At the ML model of a learned potential level, amorphous Si73Pa27 oxynitride with 29% N shows a density ρ of 3.6 g cm⁻³.